Estimates, from a fitted model

For each compound: ML-estimated room-temperature thermal conductivity [W/(m K)]; ML-estimated thermal expansion coefficient [10⁻⁶ K⁻¹]; ML-estimated Debye characteristic temperature [K]; ML-estimated bulk modulus [gigapascals]; ML-estimated highest phonon frequency [cm⁻¹]
cadmium manganese telluride (Cd0.19Mn0.81Te) (F-43m, #216), 2.09 4.9 158 36.5 190
calcium gadolinium bismuth oxide (Ca4GdBi3O10), 1.26 11.5 315 73 660
Eu6Ge4PbSe12S2, 0.79 13.2 196 40.4 310
LuZn4B7O16, 8.1 5.3 672 190 1200